# Machine-learning estimates

When orthorhombic Y₁₂NbCo₃₅B₂₄ [#65] is calculated with ML-PBEsol, the shear modulus is 132 GPa. We ran ML-r2SCAN on monoclinic La₈RuPd₂C [#10] and found that its shear modulus is 14 GPa. We ran ML-r2SCAN on orthorhombic Nb₂VGa₁₂Ru₁₅ [#62] and found that its shear modulus is 108 GPa. When orthorhombic ScRuIr₂ [#44] is calculated with ML-r2SCAN, the shear modulus is 120 GPa. When monoclinic Rb₃MgHgSbO₆ [#5] is calculated with ML-r2SCAN, the shear modulus is 33 GPa. We ran ML-r2SCAN on monoclinic Gd₃MgCr₂Bi₃O₁₆ [#5] and found that its shear modulus is 42 GPa. We ran ML-r2SCAN+rVV10 on hexagonal Au₃GaBi₂ [#187] and found that its shear modulus is 17 GPa. When tetragonal Ti₃Se [#86] is calculated with ML-r2SCAN, the shear modulus is 66 GPa. When Mg2(TeO3)F2 [Pnma] is calculated with ML-r2SCAN, the shear modulus is 50 GPa. When hexagonal Co₃GaGe₂ [#191] is calculated with ML-r2SCAN, the shear modulus is 92 GPa. When orthorhombic BaHf₄Ta₂BC₆ [#70] is calculated with ML-r2SCAN, the shear modulus is 127 GPa. When orthorhombic Ba₂MgZr₃O₉ [#44] is calculated with ML-r2SCAN+rVV10, the shear modulus is 92 GPa.